Calculated results with some random noise added

When Ga_{Al}-Cl_{O} in alpha-Al2O3 (R-3c) is calculated with approximate DFT-HSE06, the (+/−) level's depth below the conduction band minimum is 1.29 eV.
When Ti_{Hf}-Sr_{Hf} in monoclinic HfO2 is calculated with approximate DFT-HSE06 (remark: the host may rearrange around Sr_Hf–Ti_Hf(0)), the (0/2−) level relative to the valence band maximum is 1.28 eV.